TlBe2O3Cl in P4/nmm by ML-r²SCAN => binding energy per atom relative to free atoms (SOC included) 4.73 eV atom⁻¹